Machine-learning estimates, not calculations

crystal & functional & remark & result \\
\hline
TiAl₃(101) (I4/mmm) grown on Mo₅Si₃(101) (I4/mcm) & estimated r2SCAN+rVV10 & - & work of separation (WoS) 3.52 J/m² \\
P63/mmc Nb4AlC3(0001) on P6/mmm LaCu2(0001) & estimated r2SCAN+rVV10 & - & work of separation (WoS) 3.72 J/m² \\
Ru(101̄1) (P6₃/mmc) grown on CaO(100) (Fm3̄m) & estimated r2SCAN+rVV10 & this method failed a lab check: work of separation & work of separation (WoS) 1.11 J/m² \\
Pt₃Ge(112) (I4/mcm) grown on GaN(112̄0) (P6₃mc) & estimated r2SCAN+rVV10 & this method failed a lab check: work of separation & work of separation (WoS) 2.14 J/m² \\
TaO₂(110) (P4₂/mnm) grown on CaZn₂As₂(0001) (P3̄m1) & estimated r2SCAN+rVV10 & this method failed a lab check: work of separation & work of separation (WoS) 0.99 J/m² \\
Mn₂Au(103) (I4/mmm) grown on WC(101̄1) (P6̄m2) & estimated r2SCAN+rVV10 & - & work of separation (WoS) 3.65 J/m² \\
TaB(010) (Cmcm) grown on ZrO₂(100) (Pca2₁) & estimated r2SCAN+rVV10 & this method failed a lab check: work of separation & work of separation (WoS) 2.95 J/m² \\
FeB(210) (Pnma) grown on LaOF(001) (P4/nmm) & estimated r2SCAN+rVV10 & this method failed a lab check: work of separation & work of separation (WoS) 1.04 J/m² \\
Rb₂CaH₄(001) (I4/mmm) grown on BiF₃(010) (Pnma) & estimated r2SCAN+rVV10 & - & work of separation (WoS) 0.29 J/m² \\
I-42m Cu2CdGeSe4(103) on Imma MgB7(001) & estimated r2SCAN+rVV10 & - & work of separation (WoS) 1.85 J/m² \\
PdGa(100) (P2₁3) grown on Pd(100) (Fm3̄m) & estimated r2SCAN+rVV10 & - & work of separation (WoS) 3.44 J/m² \\
Ir₂Si(100) (Pnma) grown on Cu(100) (Fm3̄m) & estimated r2SCAN+rVV10 & - & work of separation (WoS) 3.64 J/m² \\
TiSe(101̄0) (P6₃/mmc) grown on ErMg(100) (Pm3̄m) & estimated r2SCAN+rVV10 & - & work of separation (WoS) 2 J/m² \\
CoSi₂(111) (Fm3̄m) grown on RbLuO₂(101̄4) (R3̄m) & estimated r2SCAN+rVV10 & this method failed a lab check: work of separation & work of separation (WoS) 1.08 J/m² \\
Hf₂Ge(211) (I4/mcm) grown on TiAl₃(001) (I4/mmm) & estimated r2SCAN+rVV10 & - & work of separation (WoS) 3.33 J/m² \\
TaSb₂(201̄) (C2/m) grown on Ca₂Ta₂O₇(100) (Fd3̄m) & estimated r2SCAN+rVV10 & this method failed a lab check: work of separation & work of separation (WoS) 0.82 J/m² \\
Gd₂BiO₂(103) (I4/mmm) grown on Hf₅Si₃(101̄1) (P6₃/mcm) & estimated r2SCAN+rVV10 & - & work of separation (WoS) 2.28 J/m² \\
NiSi₂(110) (Fm3̄m) grown on Bi₄Si₃O₁₂(110) (I4̄3d) & estimated r2SCAN+rVV10 & this method failed a lab check: work of separation & work of separation (WoS) 0.81 J/m² \\
film of Sr(001) on ZnWO₄(010) & estimated r2SCAN+rVV10 & this method failed a lab check: a work of adhesion's change between two substrates & interfacial cleavage energy 1.36 J/m² \\
BiOCl(001) (P4/nmm) grown on ScPtSb(100) (F4̄3m) & estimated r2SCAN+rVV10 & - & work of separation (WoS) 0.56 J/m² \\
Ag(110) (Fm3̄m) grown on RbN₃(100) (I4/mcm) & estimated r2SCAN+rVV10 & this method failed a lab check: work of separation & work of separation (WoS) 0.49 J/m² \\
Ca(110) (Fm3̄m) grown on CsF(100) (Fm3̄m) & estimated r2SCAN+rVV10 & this method failed a lab check: work of separation & work of separation (WoS) 0.47 J/m² \\
P63/mmc Na3Sb(10-10) on R3m InSe(0001) & estimated r2SCAN+rVV10 & - & work of separation (WoS) 0.27 J/m² \\
P6/mmm LaZn5(10-10) on P42/nmc Nb4O5(101) & estimated r2SCAN+rVV10 & - & work of separation (WoS) 2.32 J/m² \\
P63/mmc Cd(10-10) on Im-3m Li(110) & estimated r2SCAN+rVV10 & - & work of separation (WoS) 1.47 J/m² \\
LaRh₂(100) (Fd3̄m) grown on Cs₂S(100) (Pnma) & estimated r2SCAN+rVV10 & this method failed a lab check: work of separation & work of separation (WoS) 0.94 J/m² \\
P6/mmm YSi2(11-20) on P-3m1 Ag2F(10-10) & estimated r2SCAN+rVV10 & - & work of separation (WoS) 1.79 J/m² \\
Hf₂Te(001) (C2/m) grown on BaTe₂(100) (I4/mcm) & estimated r2SCAN+rVV10 & this method failed a lab check: work of separation & work of separation (WoS) 1.02 J/m² \\
Immm Li2PdO2(001) on P-3m1 BaMg2P2(0001) & estimated r2SCAN+rVV10 & - & work of separation (WoS) 1.3 J/m² \\
Pd₂B(110) (Pnnm) grown on Ac(111) (Fm3̄m) & estimated r2SCAN+rVV10 & - & work of separation (WoS) 2.9 J/m² \\
I4/mmm NbGa3(101) on P63/mcm Ti5Si3(0001) & estimated r2SCAN+rVV10 & - & work of separation (WoS) 3.35 J/m² \\
film of Ce(001) on CoSi(110) & estimated r2SCAN+rVV10 & this method has passed no lab check, and failed one on pairs that react & interfacial cleavage energy 3.25 J/m² \\